Estimates, from a fitted model

# ML-estimated ΔH_f [eV per atom]; ML-estimated room-temperature thermal conductivity [W/mK]; ML-estimated highest Raman-active frequency [cm⁻¹]; ML-estimated bulk modulus [GPa]
PtI (F-43m) -0.13, 20, 200, 37
MgO<sub>2</sub> -2.1, 14, 889, 150
LiAl13Te2O26 -3.0, 6.3, 919, 200
Cu<sub>4</sub>Nb<sub>3</sub> (No. 148) -0.01, 30, 271, 170
V<sub>2</sub>Nb<sub>2</sub>Ba<sub>5</sub>O<sub>15</sub> -3.1, 1.4, 910, 67
CdYb<sub>2</sub>CsBr<sub>3</sub>Cl<sub>6</sub> -2.1, 0.70, 295, 19
CdK<sub>4</sub>I<sub>6</sub> -1.4, 0.46, 151, 12
HfS -1.6, 23, 300, 150
B2Rh5 -0.25, 16, 571, 270
Ga<sub>1.41</sub>Sb<sub>0.59</sub>Se<sub>0.15</sub> -0.17, 8.0, 222, 53
AuAl -0.41, 51, 295, 120
MgSi<sub>2</sub>SeO<sub>7</sub> -2.5, 3.3, 1089, 73
Zn<sub>3</sub>Rb<sub>2</sub>O<sub>4</sub> -1.7, 2.8, 610, 70
IrNd -0.61, 23, 159, 110
Ba<sub>3</sub>Rb<sub>6</sub>Sb<sub>4</sub>Te<sub>12</sub> -1.0, 0.50, 170, 17
Na3YF6 -3.6, 2.8, 492, 45
CsCu2Br5 -0.9, 0.64, 244, 12
Rb2ZnF4 -2.9, 1.8, 398, 43
PtC 0.29, 25, 999, 230
Y<sub>3</sub>NO<sub>3</sub> -3.4, 4.2, 572, 140
Nb<sub>5</sub>Si -0.28, 13, 352, 180
K4CaO3 -1.8, 2.5, 345, 39
In5NO10 -1.6, 3.2, 1071, 150
Yb<sub>2</sub>Sr<sub>2</sub>O<sub>5</sub> -3.5, 2.8, 611, 120